Rough figures, taken from calculations and perturbed at random.

According to approximate HSE, the acceptor ionization energy (0/-) for the (Li_Zn + Na_Zn) complex in wurtzite zinc oxide (P6₃mc) (remark: a level of Li_Zn–Na_Zn(0) may be missing; at or just beyond a band edge in HSE06) equals 0.35 eV.
Going by approximate HSE, the trap level E_t − E_v (-/2-) for the (Hf_Al + Li_Al) complex in wurtzite aluminum nitride (P6₃mc) (remark: at or just beyond a band edge in HSE06) should be about 5.6 eV.
Approximate r²SCAN | Ga on Mg's site next to Ti on Mg's site in MgO (Fm-3m) | trap level E_t − E_v (3+/2+) | 2.14 eV
The approximate PBE0 value of the trap level E_t − E_v (+/-) for the (Sr_Hf + Liᵢ) complex in monoclinic hafnium oxide (P2₁/c) (remark: the host may rearrange around Sr_Hf–Li_i(+1)) is about 1.88 eV.
For a vacancy of Al next to interstitial H in wurtzite AlN (P63mc), the approximate r²SCAN trap level E_t − E_v (-/2-) is 2.5 eV.
Within approximate HSE, the acceptor ionization energy (0/-) for the (La_Al + Zr_Al) complex in α-alumina comes to about 6.6 eV.
The predicted trap level E_t − E_v (+/0) for the (Ge_Si + V_Si) complex in diamond cubic silicon, using approximate r²SCAN, is -0.6 eV.
This section concerns the (F_O + Zr_Sc) complex in cubic scandium oxide (Ia3̄), whose trap level E_t − E_v (-/2-) in approximate r²SCAN is 4.4 eV.
For reference, the approximate r²SCAN trap level E_t − E_v (-/2-) for the (Al_Si + N_O) complex in zircon-type ZrSiO₄ is 2.1 eV.
This section concerns the (B_Si + B_Si) complex in β-silicon nitride (P6₃/m), whose trap level E_t − E_v (-/2-) in approximate r²SCAN is about 1.25 eV.
With the approximate HSE functional, the trap level E_t − E_v (+/0) for the Sc_Si defect in 4H-silicon carbide (remark: at or just beyond a band edge in HSE06) works out to about 0.1 eV.
The table lists the approximate r²SCAN acceptor ionization energy (0/-) for Mg on Hf's site next to Y on Hf's site in HfO2 (Pca21) as about 0.61 eV.
Within approximate HSE, the trap level E_t − E_v (2+/+) for the (Ca_Al + Ga_Al) complex in sapphire (alumina) comes to 0.36 eV.
The short answer is that the approximate HSE trap level E_t − E_v (2+/+) for the (La_Hf + N_O) complex in ferroelectric orthorhombic hafnium oxide is about 1.65 eV.
At the approximate r²SCAN level, the acceptor ionization energy (0/-) for the (Zr_Hf + Fᵢ) complex in monoclinic hafnium oxide (remark: the host may rearrange around Zr_Hf–F_i(0); Zr_Hf–F_i can rearrange into a lower defect) is about 0.8 eV.
